amorphous As9Ge10Se61S20 / ML-r²SCAN+D3 (remark: a learned potential made the glass) / per-atom formation energy -0.03 eV/atom
amorphous arsenic-tellurium (59 at.% As and 41 at.% Te) / ML-r²SCAN+D3 (remark: a learned potential made the glass) / per-atom formation energy 0.12 eV/atom
a-Si30.7Mg6.7O51.3N11.3 / ML-r2SCAN (remark: a learned potential made the glass) / per-atom formation energy -2.52 eV/atom
amorphous germanium-arsenic-selenium-sulfur (18 at.% Ge, 36 at.% As, 4 at.% Se and 42 at.% S) / ML-r²SCAN+D3 (remark: a learned potential made the glass) / per-atom formation energy -0.10 eV/atom
amorphous silicon-antimony-sulfur (37 at.% Si, 21 at.% Sb and 42 at.% S) / ML-r²SCAN+D3 (remark: a learned potential made the glass) / per-atom formation energy -0.27 eV/atom
amorphous Se44La28Al28 oxide / ML-r2SCAN (remark: a learned potential made the glass) / per-atom formation energy -2.53 eV/atom
a-Y21.6Al18.4O60 / ML-r2SCAN (remark: a learned potential made the glass) / per-atom formation energy -3.45 eV/atom
a-Si29.1Mg6.4O64.5 / ML-r2SCAN (remark: a learned potential made the glass) / per-atom formation energy -2.90 eV/atom